# A fitted model's guesses (not simulated directly)

Compound, Space group, Theory, Remark, Result
PbHfO3/Sr0.5Ca0.5Zr0.5Hf0.5O3 on BaSn0.25Ti0.75O3(001), -, an ML model of a dielectric-dependent hybrid + spin-orbit coupling, this method failed a lab check, conduction band lineup (Sr0.5Ca0.5Zr0.5Hf0.5O3 measured from PbHfO3) 1.84 eV
AgCs2SbCl6, Fm-3m, ML-r2SCAN+rVV10, -, hole effective mass mh* 0.42 m0